# Estimates from a network trained on simulations for known or invented materials

CuC12B4N12F31 (P1)
functional: ML-HSE06+D3
estimated energy band gap: 3.24 eV